Ge₄Mo₃N₉ (space group Pm) by ML-r²SCAN -> predicted E_gap 0.0 eV